Estimated by a model fitted to DFT

Vacancy-mediated N_O (V_O partner), q = -1 in ZnO (wurtzite) was studied in ML-HSE06, where its rate-limiting migration barrier equals 2.92 eV.